Within ML-r2SCAN, Ag4In3Sr3 in No. 4 is found to have a g(EF) of 0.456 per eV per atom.